Estimates for ideal, clean interfaces

crystal	functional	remark	interface separation energy [J/m^2]
hexagonal Ti2GaC(0001) on hexagonal CuS(0001)	ML-predicted r2SCAN+rVV10	-	4.91
cubic V3Ge(100) on trigonal Nd2O2S(0001)	ML-predicted r2SCAN+rVV10	this method failed a lab check: work of separation	1.71
cubic ZrRu(110) on fcc Co(100)	ML-predicted r2SCAN+rVV10	-	4.16
I4/mmm WSi2(001) on R-3m Bi(0001)	ML-predicted r2SCAN+rVV10	-	0.9
hexagonal Ru7B3(10-10) on α-W(110)	ML-predicted r2SCAN+rVV10	-	5.69
Pbam Y4C5(100) on Pmmn CuTe(001)	ML-predicted r2SCAN+rVV10	-	1.18
cubic TiN(100) on cubic HfW2(110)	ML-predicted r2SCAN+rVV10	-	3.25
fcc Rh(111) on CsCl-type SmRh(110)	ML-predicted r2SCAN+rVV10	-	3.85